Task: estimate the ML-HSE06 on a learned potential's paths result for diffusion of interstitial silver in InZn2AgSe4 (I-42m) (ion charge: 1, path: the easiest).
Answer: activation energy for migration 0.21 eV

Task: estimate the ML-HSE06 + SOC result for the GaAs0.875P0.125/AlAs0.8125P0.1875 interface, (110) orientation, at the in-plane lattice constant of GaAs (remark: this method failed a lab check).
Answer: CBO (second layer relative to the first layer) -0.01 eV

Q: What does ML-r2SCAN+rVV10 give for 1L MoTe2 on a Tl(10-10) electrode?
A: The energy per unit area to separate the interface into unrelaxed slabs is 0.43 J/m^2.

Q: What does ML-r2SCAN with hybrid band edges give for GaN covered by a-Be0.9Ba0.1O0.86N0.1 (remark: a learned potential made the glass; this method failed a lab check)?
A: The conduction band discontinuity (insulator minus the semiconductor) is 2.47 eV.

Q: What does ML-RPBE give for the (001) surface of Zr5Sc3TiN4 (I-42m)?
A: The ΔE_ads(OH) at the RPBE level is -2.13 eV.

Q: What does ML-r²SCAN give for the (120) surface of VFeAs2 (Pmn21)?
A: The E_vac − E_F is 4.76 eV.

Q: What does ML-r2SCAN+U give for MoVTiO6 (P42nm)?
A: The hole mass is 3.18 mₑ.

Q: What does ML-r2SCAN+rVV10 give for Ag2Sn2Se3 (R-3m)?
A: The static k value is 144.

Q: What does ML-RPBE give for the (001) surface of La3MnC4 (Immm)?
A: The C adsorption energy (RPBE) is 2.48 eV.

Task: estimate the ML-r2SCAN+rVV10 result for amorphous Zr26Te68Se6 (remark: a learned potential made the glass).
Answer: modulus of elasticity in tension 26.4 GPa

Q: What does ML-r2SCAN+rVV10 with HSE06 band edges give for 1L WS2 on a Cu(111) electrode (remark: this method failed a lab check)?
A: The n-SBH is 0.56 eV.

Q: What does ML-r2SCAN+rVV10 with HSE06 band edges give for tetragonal ZrAl3(101) on top of orthorhombic SrGd2O4(100) (remark: this method failed a lab check; 4f levels left out)?
A: The n-SBH is 1.61 eV.